Estimates, from a fitted model

Columns: ML-estimated bulk modulus [GPa]; ML-estimated temperature of fusion [K]
LaMnAsO0.95F0.05 is 71 1737
Nb0.96Ta0.04C0.87 is 279 3340
Pr0.1Gd0.9B4 is 176 2917
AsBr3F6 is 10.6 302
AgRh is 165 1529
La(FeSb)2 (I4/mmm) is 71 1565
K2Ce(AsO4)2 is 46.3 1207
Ba2TaSb2Se8 is 28.1 1171
MgCBrF5 is 15.7 528
As2Pd3Se8 (P-3m1) is 20.6 812
Zn(SbS2)2 is 25.3 846
KSr0.94Ba0.06PO4 is 63 1604
C0.9975Ga0.0025 is 437 2375
CeMn2 is 68 1245
O0.96Se0.04 is 7.9 223
AlTe is 27.9 1198
CuVTe2 (P63/mmc) is 56 1195
Ti4Co7Ge6 is 180 1643
Na2BaSe2 (Pbam) is 30.5 1442
NaTl2AsO4 is 33.1 935
LuSb12Ru4 (Im-3) is 103 1392
Sr3Ho2H12 is 52 1261
Y5Cr3Si4B is 103 1803
Al3Si3Ni3HO14 is 152 1743
Zr0.4Sc0.37F3.63 is 37.4 785
Zr2InN is 157 2157
LuNi0.87Co0.13Sb is 105 1689
Ca1.76Mg0.987Fe0.01Mn0.002C1.241O6 is 97 1544
Mg8Ce2Rh is 45.6 1032
Co1.79Al1.21O4 is 223 2216
DyInO3 is 165 2344
Ti6YS8 is 100 1889